# Approximate values from a learned model for possibly hypothetical materials

[ML-r2SCAN with spin–orbit coupling] MgMn2O3 [P-3m1, #164]: valence spin splitting coefficient α = 0.0000 eV Å
[ML-r²SCAN] ScFe6Ga5 [Immm]: states at Fermi level with spin-orbit coupling = 0.433 per eV per atom
[ML-r²SCAN] Sc3N4(011) [Immm, #71]: tensile surface stress averaged over directions = -0.05 N/m
[ML-r2SCAN+rVV10 and r2SCAN] RbSnP [P63mc, #186]: largest longitudinal d = 3.8 pC/N